Estimates, from a fitted model

# ML-estimated bulk modulus B [GPa]
F-43m AuCu4Pr 116
ScSi12 91
Pnnm NiO2 126
Nb3In0.539Te3.3Se0.7 77
C10H12K2NiO16 17.6
CsP2H4Si4BrS3 14.0
YbSn8Pt2 80
CdCr2As4 93
Zn0.48Be0.52Te 56
Cs4YF7 27.5
P21/c CuCl2O8 17.9
GeTi 135
CaFe2Si2O8 110
Ir0.98Sn0.02O2 297
P63/mmc Lu2PbC 86
NiTeAs 94
Eu0.6Sm0.4 14.9
Zn3BAsO7 99
YO4 96
Co(RbO)2 33.6
V4H4NClO6 85
FeO0.276Te0.644 41.7
Al0.76I0.04Co6.32W0.88 207
Si3Ni3SnTe4Se3 44.2